Machine-learning estimates, not calculations

At the ML-predicted r²SCAN+rVV10 level, tetragonal Zr$_3$Te(110) on top of cubic ZnAl$_2$O$_4$(110) (remark: this method failed a lab check: work of separation) shows an interfacial work of separation of 2.95 J/m².
At the ML-predicted r²SCAN+rVV10 level, tetragonal AgGaTe$_2$(101) on top of orthorhombic BaZnF$_4$(110) shows an interfacial work of separation of 0.46 J/m².
According to ML-predicted r²SCAN+rVV10, tetragonal PdHg(101) on top of cubic NiSi$_2$(111) has an interfacial work of separation of 2.2 J/m².
According to ML-predicted r²SCAN+rVV10, orthorhombic VB(010) on top of cubic Pd$_3$Sn(100) has an interfacial work of separation of 4.34 J/m².
At the ML-predicted r²SCAN+rVV10 level, tetragonal SrS$_2$(112) on top of orthorhombic Sn$_2$S$_3$(001) shows an interfacial work of separation of 0.41 J/m².
According to ML-predicted r²SCAN+rVV10, tetragonal Ni$_3$P(110) on top of rhombohedral Ti$_2$O$_3$(0001) has an interfacial work of separation of 2.12 J/m².
According to ML-predicted r²SCAN+rVV10, hexagonal Nb$_2$AlC(0001) on top of tetragonal FePt(100) has an interfacial work of separation of 5.24 J/m².
At the ML-predicted r²SCAN+rVV10 level, Pt(111) on Ta-terminated Ta$_2$B(001) (CuAl2 type) (remark: this method has passed no lab check, and failed one on pairs that react) shows an interfacial work of separation of 6.01 J/m².
At the ML-predicted r²SCAN+rVV10 level, rhombohedral PtCoO$_2$(0001) on top of rhombohedral RbDyS$_2$(10$\bar{1}$4) (remark: this method failed a lab check: work of separation) shows an interfacial work of separation of 2.43 J/m².
According to ML-predicted r²SCAN+rVV10, Pm-3m CoGa(111) on Fm-3m Co(111) has an interfacial work of separation of 4.02 J/m².
According to ML-predicted r²SCAN+rVV10, tetragonal K$_2$PdCl$_4$(001) on top of SiO$_2$(110) [I$\bar{4}$2d] has an interfacial work of separation of 0.64 J/m².
At the ML-predicted r²SCAN+rVV10 level, hexagonal Ti$_2$AlC(0001) on top of cubic ZrRh$_3$(100) shows an interfacial work of separation of 5.7 J/m².